Rough figures, taken from calculations and perturbed at random

approximate HSE06 hybrid DFT run on α-Al2O3 [R-3c], Ca on Al's site next to Ge on Al's site finished: E_CBM - E(2+/+) = 7.35 eV
approximate HSE06 hybrid DFT run on wurtzite GaN [P6_3mc, no. 186], B–In defect pair (BGa–InGa) finished: binding energy Eb for n-type limit, EF = Ec (positive if bound) = 0.32 eV